# Learned estimates of DFT results for known or invented materials

ML-DFT (r2SCAN) run on melt-quenched amorphous Mg0.85Si0.15O1.15 (remark: a learned potential made the glass) finished: formation energy = -2.8 eV/atom
ML-r2SCAN+D3 run on melt-quenched amorphous Ge0.26Sb0.12Te0.09Se0.53 (remark: a learned potential made the glass) finished: formation energy = -0.1 eV/atom
ML-DFT (r2SCAN) run on melt-quenched amorphous Si0.42Sc0.32Al0.26O1.71 (remark: a learned potential made the glass) finished: formation energy = -3.2 eV/atom
ML-r2SCAN+D3 run on melt-quenched amorphous Ge0.24As0.41Sb0.09Te0.26 (remark: a learned potential made the glass) finished: formation energy = 0.1 eV/atom
ML-DFT (r2SCAN) run on amorphous Si57Ta23Sr20 oxynitride with 21% N (remark: a learned potential made the glass) finished: formation energy = -2.6 eV/atom
ML-DFT (r2SCAN) run on melt-quenched amorphous Mg0.57Al0.23Ga0.2O1.215 (remark: a learned potential made the glass) finished: formation energy = -2.7 eV/atom
ML-DFT (r2SCAN) run on amorphous Se63Y25Sc12 oxide (remark: a learned potential made the glass) finished: formation energy = -2.2 eV/atom
ML-r2SCAN+D3 run on melt-quenched amorphous As0.08Sb0.19Te0.73 (remark: a learned potential made the glass) finished: formation energy = 0.1 eV/atom
ML-r2SCAN+D3 run on melt-quenched amorphous Sb0.14Se0.39S0.47 (remark: a learned potential made the glass) finished: formation energy = 0.0 eV/atom
ML-DFT (r2SCAN) run on amorphous As56Sr29Y9Ti6 oxide (remark: a learned potential made the glass) finished: formation energy = -2.5 eV/atom
ML-r2SCAN+D3 run on melt-quenched amorphous Se0.74S0.26 (remark: a learned potential made the glass) finished: formation energy = 0.1 eV/atom
ML-DFT (r2SCAN) run on melt-quenched amorphous Al0.58Si0.18Ta0.17Sc0.07O1.76 (remark: a learned potential made the glass) finished: formation energy = -3.1 eV/atom
ML-DFT (r2SCAN) run on melt-quenched amorphous Y0.42La0.33Ti0.25O1.625 (remark: a learned potential made the glass) finished: formation energy = -3.4 eV/atom
ML-DFT (r2SCAN) run on melt-quenched amorphous SiTiOxNy (Si:Ti = 81:19, O:N = 60:40) (remark: a learned potential made the glass) finished: formation energy = -2.1 eV/atom
ML-r2SCAN+D3 run on melt-quenched amorphous Ga0.57Ge0.17Si0.16As0.1 (remark: a learned potential made the glass) finished: formation energy = -0.4 eV/atom
ML-DFT (r2SCAN) run on amorphous La54Si46 oxide (remark: a learned potential made the glass) finished: formation energy = -3.4 eV/atom
ML-r2SCAN+D3 run on melt-quenched amorphous Ge0.16As0.13Sb0.3Te0.15S0.26 (remark: a learned potential made the glass) finished: formation energy = 0.0 eV/atom
ML-DFT (r2SCAN) run on melt-quenched amorphous SiAlOxNy (Si:Al = 78:22, O:N = 93:7) (remark: a learned potential made the glass) finished: formation energy = -2.8 eV/atom
ML-DFT (r2SCAN) run on melt-quenched amorphous Si0.84Al0.1Ti0.06O1.95 (remark: a learned potential made the glass) finished: formation energy = -2.9 eV/atom
ML-r2SCAN+D3 run on melt-quenched amorphous Ge0.15Si0.23S0.62 (remark: a learned potential made the glass) finished: formation energy = -0.5 eV/atom
ML-DFT (r2SCAN) run on melt-quenched amorphous Si0.48Sc0.46Ta0.06O1.8 (remark: a learned potential made the glass) finished: formation energy = -3.2 eV/atom
ML-DFT (r2SCAN) run on melt-quenched amorphous SiTiOxNy (Si:Ti = 91:9, O:N = 85:15) (remark: a learned potential made the glass) finished: formation energy = -2.6 eV/atom
ML-r2SCAN+D3 run on melt-quenched amorphous Si0.11As0.06Sb0.12Te0.48S0.23 (remark: a learned potential made the glass) finished: formation energy = -0.1 eV/atom
ML-r2SCAN+D3 run on melt-quenched amorphous Sn0.24Te0.76 (remark: a learned potential made the glass) finished: formation energy = 0.0 eV/atom
ML-DFT (r2SCAN) run on melt-quenched amorphous Si0.39Al0.38Sc0.23O1.695 (remark: a learned potential made the glass) finished: formation energy = -3.2 eV/atom
ML-r2SCAN+D3 run on melt-quenched amorphous Ge0.28As0.11Se0.61 (remark: a learned potential made the glass) finished: formation energy = -0.1 eV/atom
ML-DFT (r2SCAN) run on melt-quenched amorphous Al0.48Si0.27Y0.25O1.635 (remark: a learned potential made the glass) finished: formation energy = -3.3 eV/atom
ML-DFT (r2SCAN) run on melt-quenched amorphous SiTaTiOxNy (Si:Ta:Ti = 80:14:6, O:N = 61:39) (remark: a learned potential made the glass) finished: formation energy = -2.1 eV/atom
ML-DFT (r2SCAN) run on non-crystalline 78.8SiO2·18.8Ta2O5·2.4Al2O3 (remark: a learned potential made the glass) finished: formation energy = -2.9 eV/atom
ML-r2SCAN+D3 run on amorphous Sb14As13Te73 (remark: a learned potential made the glass) finished: formation energy = 0.1 eV/atom
ML-r2SCAN+D3 run on melt-quenched amorphous Si0.22As0.08Sb0.05Te0.51S0.14 (remark: a learned potential made the glass) finished: formation energy = -0.1 eV/atom
ML-r2SCAN+D3 run on melt-quenched amorphous Ga0.07As0.14S0.79 (remark: a learned potential made the glass) finished: formation energy = -0.1 eV/atom